Surrogate-model predictions for known or invented materials

crystal & symmetry & system & theory & remark & result \\
\hline
In$_{0.9375}$Ga$_{0.0625}$As$_{0.0625}$P$_{0.9375}$–Cd$_{0.375}$Mg$_{0.625}$S$_{0.875}$Se$_{0.125}$ heterointerface grown on Ge(110) & - & - & ML-HSE06 + SOC & this method failed a lab check & valence-band edge of In$_{0.9375}$Ga$_{0.0625}$As$_{0.0625}$P$_{0.9375}$ above that of Cd$_{0.375}$Mg$_{0.625}$S$_{0.875}$Se$_{0.125}$ 1.6 eV \\
VPd3 & I4/mmm & Pd and V on each other's sites, charge: 0 & ML-r2SCAN & - & site-exchange energy for two neighboring atoms 0.5 eV \\
RhBiSe & P213 & - & ML-r2SCAN & - & direction-averaged phonon thermal conductivity of the isotopically pure crystal at room temperature from the Boltzmann transport equation with r2SCAN 11 W/(m K) \\
As4 Ga1 La2 Pt3 & #115 & - & ML-r2SCAN & - & predicted VBM–CBM gap 0.0 eV \\